## Bi₂Fe₄Si (I4̄2d, #122)
ML-r2SCAN+rVV10 results
Debye-averaged speed of sound: 2.10 km s⁻¹

## Mg4PdF (Cmce)
ML-r²SCAN results
Debye-averaged speed of sound: 3.21 km s⁻¹

## HfSb₅Sc₄ (I4/m, #87)
ML-r2SCAN+rVV10 results
Debye-averaged speed of sound: 2.95 km s⁻¹

## CuNTaZr (Cmcm, #63)
ML-r²SCAN results
Debye-averaged speed of sound: 3.53 km s⁻¹

## B₂Hf₃Si (P6₃/mmc, #194)
ML-r²SCAN results
Debye-averaged speed of sound: 3.63 km s⁻¹

## Mn₄SSn₆ (P4̄, #81)
ML-r²SCAN results
Debye-averaged speed of sound: 2.05 km s⁻¹

## Au₈MgZn₂ (C2/m, #12)
ML-r²SCAN results
Debye-averaged speed of sound: 1.43 km s⁻¹

## CrGaTeS2 (P-1)
ML-r2SCAN+rVV10 results
Debye-averaged speed of sound: 2.35 km s⁻¹

## Ge₄MnNi₃Sc₂ (P4̄m2, #115)
ML-r²SCAN results
Debye-averaged speed of sound: 3.15 km s⁻¹

## YZr₃ (Imm2, #44)
ML-r²SCAN results
Debye-averaged speed of sound: 2.90 km s⁻¹

## AlPt₆S (P4/mmm, #123)
ML-r²SCAN results
Debye-averaged speed of sound: 2.04 km s⁻¹

## Ba₆O₅Te (C2/m, #12)
ML-r2SCAN+rVV10 results
Debye-averaged speed of sound: 2.44 km s⁻¹

## La₂Zn₃ (R3̄c, #167)
ML-r2SCAN+rVV10 results
Debye-averaged speed of sound: 1.93 km s⁻¹

## AgBaIn₂ (Cmcm, #63)
ML-r²SCAN results
Debye-averaged speed of sound: 1.85 km s⁻¹

## LaNiZnSn2 (P4/nmm)
ML-r²SCAN results
Debye-averaged speed of sound: 2.39 km s⁻¹

## Au₈Mo (I4/mmm, #139)
ML-r²SCAN results
Debye-averaged speed of sound: 1.28 km s⁻¹

## Dy₆S₈Tm (Fm3̄m, #225)
ML-r²SCAN results
Debye-averaged speed of sound: 3.09 km s⁻¹

## CeIr2B2N (I4/mmm)
ML-r²SCAN results
Debye-averaged speed of sound: 3.27 km s⁻¹

## CrO₆Pu (C2, #5)
ML-r2SCAN+rVV10 results
Debye-averaged speed of sound: 1.93 km s⁻¹

## AuGeS₃Sc (Pnma, #62)
ML-r²SCAN results
Debye-averaged speed of sound: 2.41 km s⁻¹

## Al₃Ba₂Zn₂ (C2/m, #12)
ML-r²SCAN results
Debye-averaged speed of sound: 2.51 km s⁻¹

## Na₂Sb₄Se₇ (C2/c, #15)
ML-r2SCAN+rVV10 results
Debye-averaged speed of sound: 1.66 km s⁻¹

## CaSnMoF6 (P-31c)
ML-r2SCAN+U results
Debye-averaged speed of sound: 2.01 km s⁻¹

## CrH₆O₆Rb₃ (R3̄c, #167)
ML-r2SCAN+U results
Debye-averaged speed of sound: 2.19 km s⁻¹